Read every value below as a machine-learned estimate of what the stated method would give, not as a calculation or measurement. Some random noise has been added.

ML-DFT (r2SCAN) puts the bulk-to-interface transfer energy (dopant energy at the best interface site minus that in the semiconductor) for arsenic occupying one Si site at an interface site in the Ti2Pd3/SiGe(001) stack (remark: an idealized interface) at about -1.2 eV.
Using ML-hybrid DFT (HSE06), we find that the pair binding energy (> 0 is attractive) for neutral defects for interstitial Al next to interstitial Li in α-quartz SiO2 (P3221) is about 0.49 eV.
Result for La(111) in contact with TiN(001) across an interface containing 4.5e14 phosphorus atoms per square centimetre (remark: not checked against measurements), ML-DFT (r2SCAN) level, relaxed work of separation: 0.9 J m-2.
For N on P's site next to vanadium on Ga's site in zinc-blende GaP (F-43m), the binding energy (positive if they attract) (between neutral defects) at the ML-hybrid DFT (HSE06) level of theory is about 1.3 eV.
Applied to one oxygen atom in an interstitial position at the plane of contact between Au3Zn and Si(111) (remark: an idealized interface), ML-DFT (r2SCAN) gives the dopant segregation energy (positive if the dopant prefers the semiconductor interior to every interface site) as -0.4 eV.
Going by ML-hybrid DFT (HSE06), the pair binding energy (neutral pair from neutral constituents, > 0 is attractive) for the (Pt_i–Ge_In) defect complex in InP should be 0.1 eV.
